Estimates for ideal, clean interfaces

| Formula | Method | Work of separation [J/m²] |
|---|---|---|
| P6/mmm LaZn5(11-21) on Fm-3m TbTe(100) | ML-r2SCAN+rVV10 | 1.25 |